formula  symmetry  system  functional  vacuum work function [eV]
hexagonal YNiZn<sub>4</sub> intermetallic  P-6m2, no. 187  (0001) surface plane  ML-r2SCAN  4.21
YbFeGe2  P21/m  (111) surface  ML-r2SCAN  4.11